Machine-learning estimates, not calculations

## TiAl(101) on PtSi(011) (MnP structure)
ML-predicted r2SCAN+rVV10 results
remark: this method has passed no lab check, and failed one on pairs that react
work of separation: 2.9 J/m²

## Fm-3m Pt(111) on F-43m InSb(110)
ML-predicted r2SCAN+rVV10 results
remark: this method failed a lab check: work of separation
work of separation: 2.3 J/m²

## P63/m Nb3S4(10-10) on Fm-3m SrCl2(110)
ML-predicted r2SCAN+rVV10 results
remark: this method failed a lab check: work of separation
work of separation: 1 J/m²

## orthorhombic RuB2(110) with a cubic HfRu(110) overlayer
ML-predicted r2SCAN+rVV10 results
work of separation: 5 J/m²

## Zr(0001)/scheelite-type SrMoO4(001)
ML-predicted r2SCAN+rVV10 results
remark: this method failed a lab check: a work of adhesion's change between two substrates
work of separation: 2.2 J/m²

## hexagonal MnSb(10-10) with a tetragonal V3B2(201) overlayer
ML-predicted r2SCAN+rVV10 results
work of separation: 3.1 J/m²

## Pnma Ru2Si(001) on Pa-3 CoS2(100)
ML-predicted r2SCAN+rVV10 results
work of separation: 2.6 J/m²

## rhombohedral AgScO2(0001) with a hexagonal SrAs(10-10) overlayer
ML-predicted r2SCAN+rVV10 results
work of separation: 2.1 J/m²

## hexagonal Ti(10-10) with a tetragonal TiAl(101) overlayer
ML-predicted r2SCAN+rVV10 results
work of separation: 3.9 J/m²

## orthorhombic LaInO3(110) with a cubic ZnSe(110) overlayer
ML-predicted r2SCAN+rVV10 results
work of separation: 0.7 J/m²

## tetragonal HfSiS(001) with an orthorhombic W2C(111) overlayer
ML-predicted r2SCAN+rVV10 results
work of separation: 2 J/m²

## hexagonal TaSi2(0001) with an α-Ti3AlC2(0001) overlayer
ML-predicted r2SCAN+rVV10 results
work of separation: 4.7 J/m²